Estimates for ideal, clean interfaces

{"formula": "La(001) on Si-terminated A15-type V3Si(111)", "xc": "ML-r²SCAN+rVV10", "remark": "this method has passed no lab check, and failed one on pairs that react", "ideal work of separation [J m-2]": 2.79}
{"formula": "cubic YSe(100) grown on tetragonal TiH2(101)", "xc": "ML-r²SCAN+rVV10", "ideal work of separation [J m-2]": 0.98}
{"formula": "kesterite Cu2ZnSnS4(100) grown on antiperovskite K3OI(100)", "xc": "ML-r²SCAN+rVV10", "ideal work of separation [J m-2]": 1.18}
{"formula": "Sb(0001) on Pd-terminated delafossite-type PdCoO2(0001)", "xc": "ML-r²SCAN+rVV10", "remark": "this method has passed no lab check, and failed one on pairs that react", "ideal work of separation [J m-2]": 2.61}
{"formula": "Ce(111) on β-NaFeO2-type MgSiN2(100)", "xc": "ML-r²SCAN+rVV10", "remark": "this method failed its lab check", "ideal work of separation [J m-2]": 2.26}
{"formula": "bcc Li(110) grown on tetragonal Sm2O2Te(103)", "xc": "ML-r²SCAN+rVV10", "remark": "this method failed a lab check: work of separation", "ideal work of separation [J m-2]": 1.16}
{"formula": "Cd(0001) on SiO2(101) (α-cristobalite type)", "xc": "ML-r²SCAN+rVV10", "remark": "this method failed a lab check: a work of adhesion's change between two substrates", "ideal work of separation [J m-2]": 0.27}
{"formula": "cubic TaN(100) grown on hexagonal FeSn(0001)", "xc": "ML-r²SCAN+rVV10", "ideal work of separation [J m-2]": 2.9}